According to ML-r2SCAN, Ca2YSi9 in P4/mmm has an elastic constant (C11) of 143 GPa.